{"formula": "SrLaTlSe5", "sg": "I4/mmm", "xc": "ML-r²SCAN+rVV10", "universal anisotropy index (5G_V/GR + KV/KR − 6)": 1.1}
{"formula": "Al3As2PO9", "sg": "C2/m", "xc": "ML-r²SCAN", "universal anisotropy index (5G_V/GR + KV/KR − 6)": 1.4}